{"compound": "1L HfS2/Pb(111) interface", "method": "ML-r2SCAN+rVV10 with HSE06 band edges", "remark": "this method failed a lab check", "ΦBn [eV]": 0.25}
{"compound": "SrPtCuGa2", "space_group": "P4/nmm", "system": "(100) surface", "method": "ML-r2SCAN", "electron work function [eV]": 3.67}